| compound | space group | functional | remark | result |
|---|---|---|---|---|
| non-crystalline silicon tantalum yttrium oxide (Ta/(Si+Ta+Y) = 0.14, Y/(Si+Ta+Y) = 0.02) | - | ML-DFT-HSE06 | a learned potential made the glass | predicted gap with tail states 5.55 eV |
| NbIrRu(11-20) surface | P6_3/mmc | ML-DFT-r2SCAN | - | r2SCAN-calculated hydrogen adsorption energy ΔE_H -0.90 eV |